Within ML-r²SCAN+rVV10 with HSE06 band edges, the Os(0001)–HfS2 monolayer interface (remark: this method failed a lab check) is found to have an electron barrier of 0.4 eV. As2S3 (P21/c) was studied in ML-G0W0 with spin-orbit coupling, where its estimated band gap equals 3.0 eV. Within ML-r2SCAN, CdTe(001) with a Nb4N5 overlayer is found to have an interface energy of 1.3 J/m². An Al-site vacancy (V_Al) in CuBe2AlS4 (I-42m) (in the growth limit that most favours this defect) was studied in ML-r²SCAN with HSE06 band edges (remark: further charges may be stable), where its formation energy with Fermi level in mid gap equals 1.3 eV. Within ML-RPBE, the (110) surface plane of ZrNi4P2 (P4_2/mnm) is found to have an adsorption energy of H by RPBE of -0.7 eV. Within ML-HSE06+D3, Ca4PbTe4Se (R3m) is found to have an estimated band gap of 2.0 eV. Within ML-r2SCAN, Sn on AlN(0001) is found to have an interface energy of 1.8 J/m². Within ML-r²SCAN+rVV10 with HSE06 band edges, Mo(110) deposited on MgO(110) (rock salt type) is found to have an electron barrier of 2.6 eV. Within ML-HSE06, CsAcSnS4 (P21/m) is found to have an estimated band gap of 3.3 eV. Within ML-r²SCAN+rVV10 with HSE06 band edges, the TiN(100)–GaTe monolayer interface (remark: this method failed a lab check) is found to have an electron barrier of 0.2 eV. Within ML-r²SCAN+D4, Sc2GeBr2 (R-3m) is found to have a bulk modulus of 28 GPa. Na2PtO2(010) [Immm]/Ge(111) [Fd-3m] was studied in ML-r²SCAN+rVV10 (remark: this method failed a lab check), where its work of separation equals 1.2 J/m². Within ML-r2SCAN, a dilute Ga solute in Cr (Im-3m) is found to have a heat of solution from its element of -0.2 eV. Ba2LaGaTe5 (Cmc2_1) was studied in ML-r²SCAN+rVV10, where its formation energy equals -1.6 eV per atom. The (01-13) surface of Ca2CdO3 (P-3m1) (from the bulk band edges) was studied in ML-HSE06, where its ionization potential equals 5.4 eV. Within ML-r²SCAN+D3, non-crystalline SiAsTeSe (atomic ratio Si:As:Te:Se = 16:30:26:28) (remark: a learned potential made the glass) is found to have an estimated gap without tail states of 1.5 eV. Within ML-r2SCAN, Si(001) with a VIr3 overlayer is found to have an interface energy of -0.1 J/m². Within ML-PBEsol with spin–orbit coupling, Pt5HfSi (P4/mmm) is found to have a resistivity at 300 K of 16 μΩ cm. Within ML-r²SCAN+rVV10, non-crystalline Zn30.4Ga11.5Al4.1O53.9 (remark: a learned potential made the glass) is found to have a formation energy of -1.8 eV/atom. Within an ML model of the study of a defect (r²SCAN, against HSE06's band edges), a Pt atom occupying a Hf lattice site (Pt_Hf) in HfTa2ON4 (Cmcm) (remark: further charges may be stable) is found to have a defect's formation energy in mid-gap, under the growth that favours it of 4.9 eV. A S-site vacancy (V_S) in Na2LiAsS4 (I-42m) was studied in ML-r²SCAN with HSE06 band edges (remark: further charges may be stable), where its transition level above valence band (+1/0) equals 0.7 eV. Within ML-r²SCAN with HSE06's shift, amorphous Hf46Y46Ti8 oxide (remark: a learned potential made the glass; this method failed a lab check) is found to have an estimated Tauc gap of 4.6 eV. A Mn atom occupying a Ca lattice site (Mn_Ca) in CaAs2O6 (P-31m) (in the growth limit that most favours this defect) was studied in ML-r²SCAN with HSE06 band edges (remark: further charges may be stable), where its formation energy with Fermi level in mid gap equals 0.7 eV. The (10-10) surface of Hf6FRh (P-31c) was studied in ML-r2SCAN, where its work function equals 3.5 eV.